CsGa(SO4)2 [R-3] by ML-r2SCAN+rVV10 -> shear modulus G 27.5 GPa
Cu8Ge8O7N8S [Cm], single Cu ↔ S site swap, charge: 0 by ML-r2SCAN meta-GGA -> close anti-site pair energy 2.33 eV
Be2SnGeAs4 [I-4], Li on Be's site by ML-HSE06 hybrid DFT (remark: further charges may be stable) -> ε(0/1-) − E_v 0.03 eV
CaYGaGeO6 [P2_1], (100) surface plane by ML-r2SCAN+rVV10 -> surface energy γ 1.70 J m-2
Si1−xGex (x = 0.46875)/Si1−xGex (x = 0.53125) heterostructure grown on Si(001) by ML-HSE06 + spin-orbit coupling (remark: this method failed a lab check) -> VBO (Si0.53125Ge0.46875 relative to Si0.46875Ge0.53125) -0.07 eV
CaMgIn2 [P4/mmm] by ML-r2SCAN, quasi-harmonic to first order -> r2SCAN-calculated average linear thermal expansivity at T = 300 K 21.5 ppm/°C
PtCoO2 (0001)/GaP (111)A stack, lattice match 3 by ML-r2SCAN+rVV10 with HSE06 band edges (remark: this method failed a lab check) -> Φ_Bn 1.18 eV
KNbO3/PbTiO3 on KTaO3(001) by an ML model of a dielectric-dependent hybrid + spin-orbit coupling (remark: this method failed a lab check) -> VBO (KNbO3 relative to PbTiO3) -0.99 eV
TiAlSi [Pnma], single Al ↔ Si site swap, charge: 0 by ML-r2SCAN meta-GGA -> close anti-site pair energy 0.63 eV
1L GeS contacted by V (100) by ML-r2SCAN+rVV10 with HSE06 band edges (remark: this method failed a lab check) -> Φ_Bn 1.16 eV
LaYPS [R3m], sulfur vacancy hopping, path: the easiest by ML-r2SCAN+rVV10 on a learned potential's paths -> migration barrier 2.99 eV
HfRh deposited on SiGe (110) by ML-r2SCAN meta-GGA -> interfacial energy 0.20 J m-2
InxGa1−xAs (x = 0.3125)/In0.4375Ga0.5625As0.8125P0.1875 heterostructure grown on InP(001) by ML-HSE06 + spin-orbit coupling (remark: this method failed a lab check) -> CBO (In0.4375Ga0.5625As0.8125P0.1875 relative to In0.3125Ga0.6875As) 0.08 eV
P4/mmm MnIr(110) on R-3 BaSnF6(11-20), fit 3 by ML-r2SCAN+rVV10 with HSE06 band edges (remark: this method failed a lab check) -> Φ_Bn 1.24 eV
InxGa1−xAs (x = 0.0625)/GaAs1−xPx (x = 0.625) heterostructure grown on In0.5625Ga0.4375P(001) by ML-HSE06 + spin-orbit coupling (remark: this method failed a lab check) -> CBO (GaAs0.375P0.625 relative to In0.0625Ga0.9375As) 0.31 eV
MgSn3Te4 [P4/mmm] by ML-GGA-PBEsol -> ρ(300 K) 62 μΩ-cm
CaWO4 (001) on Ni3S2 (10-11) by ML-r2SCAN+rVV10 (remark: this method failed a lab check) -> work of separation per unit area 0.61 J m-2
SrAu2Te2 [P21/m] by ML-r2SCAN meta-GGA -> shear modulus G 13.9 GPa
Cr [Im-3m], dilute Bi solute by ML-r2SCAN meta-GGA -> heat of solution with respect to the pure elemental solute 2.97 eV
Ba4MnN5 [C2/m] by ML-r2SCAN meta-GGA -> estimated E_g 0.00 eV
InAs/a-Lu0.9P0.1O1.6 interface by ML-r2SCAN with hybrid band edges (remark: a learned potential made the glass; this method failed a lab check) -> electron barrier height 3.43 eV
Zr3SnO8 [P-4m2] by ML-HSE06 hybrid DFT (remark: without LO-TO splitting) -> highest optical phonon frequency at Γ 722 1/cm
fluorite-type BaF2 (111)–Mg (0001) interface by ML-r2SCAN+rVV10 with HSE06 band edges -> Φ_Bn 2.07 eV
CaTi2O5 [Pnma] by ML-r2SCAN meta-GGA -> hole effective mass 5.6 mₑ
Y2Al3BiO9 [P2_1] by ML-r2SCAN meta-GGA -> bulk elastic modulus 165 GPa
PtCu2In6 [Immm] by ML-r2SCAN meta-GGA -> bulk elastic modulus 82 GPa
Al24RuGe4TcO48 [C2] by ML-r2SCAN meta-GGA -> bulk elastic modulus 216 GPa
Tl2MoO6 [P321] by ML-r2SCAN meta-GGA -> optical dielectric constant calculated with r2SCAN 7.02
amorphous Al36Si34Ta17Ti13 oxide by ML-r2SCAN meta-GGA (remark: a learned potential made the glass) -> formation energy per atom -3.00 eV per atom
Mg5Y3Mn3Ti5O24 [P1] by ML-r2SCAN+U -> hole effective mass 8.8 mₑ
CuGeSbS [R3m], at T = 300 K by ML-r2SCAN meta-GGA -> k_L (no isotope scattering) 7.8 W m-1 K-1
ZnNi5Pt2 [I4/mmm] by ML-r2SCAN meta-GGA -> plasma frequency 5.19 eV